formula, theory, remark, Young's modulus [GPa]
Ba31.4W6.4In4.7O57.5 glass, ML-r2SCAN+rVV10, a learned potential made the glass, 41